Estimates from a network trained on simulations for real and hypothetical materials:

When Ga2OSe2 in No. 14 is calculated with ML-DFT (r2SCAN), the Fröhlich coupling constant α for holes is 1.75.

We ran ML-DFT (r2SCAN) on CdSnH3I in No. 11 and found that its Fröhlich coupling constant α for holes is 2.65.